Surrogate-model predictions

crystal & space group & case & method & migration barrier [eV] \\
\hline
rocksalt MgO & - & Na diffusing interstitially, charge state +1 & ML-estimated DFT (r2SCAN) & 1.03 \\
TiO2 & I41/amd & Ta migration by the interstitial mechanism, anatase, charge +5 & estimated DFT (r2SCAN) & 2.34 \\
monoclinic HfO2 & - & Co diffusing interstitially, charge state +1 & ML-estimated DFT (r2SCAN) & 2.95 \\
Sc2O3 & Ia-3 & Ge migration by the interstitial mechanism, bixbyite, charge +4 & ML-predicted hybrid DFT (HSE06) & 2.05 \\